Estimated by a model fitted to DFT

[ML-r²SCAN+rVV10] Cmc21 MoP2(010) on P63/mcm Nb5N6(10-12): interface separation energy = 1.39 J m⁻²